Calculated results with some random noise added

At the approximate HSE06 level, an interstitial Cr atom paired with a C substitutional in diamond cubic Si shows a charge-state transition level (0/+) under the CBM of 0.47 eV.